Estimates from a network trained on simulations for materials that may not exist:

[ML-r2SCAN+rVV10] Li2Sn5Hg5Cl22 in C2/c: predicted band-gap energy = 2.67 eV
[ML-r2SCAN] Ba4CeAg3Rh3O13 in P212121: predicted band-gap energy = 0.10 eV
[ML-r2SCAN] Ag8Ga3Ca2As3 in P1, #1: predicted band-gap energy = 0.00 eV
[ML-r2SCAN] Au10CuIn4Sr4 in P42/mnm, #136: predicted band-gap energy = 0.00 eV
[ML-r2SCAN+U] ZnMg2O3 in Amm2, #38: predicted band-gap energy = 2.87 eV
[ML-r2SCAN] W5C4O in R-3m: predicted band-gap energy = 0.00 eV
[ML-TASK] GaCsS2 in C2/c, #15: predicted band-gap energy = 4.67 eV
[ML-r2SCAN] MgSm4S in F-43m, #216 (remark: 4f levels left out): predicted band-gap energy = 0.00 eV
[ML-r2SCAN] PbSb4Te4 in P-3m1, #164: predicted band-gap energy = 0.00 eV
[ML-r2SCAN+rVV10] C17H19MnO2 in P-1, #2: predicted band-gap energy = 3.19 eV
[ML-optB86b-vdW] SrBr3 in R-3c, #167: predicted band-gap energy = 0.00 eV
[ML-r2SCAN+rVV10] AlZnGdGe2 in P3m1, #156: predicted band-gap energy = 0.00 eV
[ML-r2SCAN] Ca2Mo2RuSeN4 in Cm: predicted band-gap energy = 0.00 eV
[ML-r2SCAN] Ni5Ge2Si3 in P21/c, #14: predicted band-gap energy = 0.00 eV
[ML-PBEsol] Nb8TiHfC8 in Pnma, #62: predicted band-gap energy = 0.00 eV
[ML-r2SCAN] Nb2K3O6F in P1, #1: predicted band-gap energy = 2.85 eV
[ML-vdW-DF-cx] CaTeSe4 in P2/m, #10: predicted band-gap energy = 0.00 eV
[ML-r2SCAN] Np7PO20 in P1, #1: predicted band-gap energy = 0.83 eV
[ML-r2SCAN] Au9Ag9Al2Y4 in R3m, #160: predicted band-gap energy = 0.00 eV
[ML-r2SCAN] Ta7N2 in P-1: predicted band-gap energy = 0.00 eV
[ML-r2SCAN] ScCo2B4 in Immm: predicted band-gap energy = 0.00 eV
[ML-r2SCAN] Ga3Al13 in Amm2: predicted band-gap energy = 0.00 eV
[ML-r2SCAN] Rh2PtPd2CuZn2 in P4/mmm, #123: predicted band-gap energy = 0.00 eV
[ML-r2SCAN] YCoHfSi2 in P-6m2: predicted band-gap energy = 0.00 eV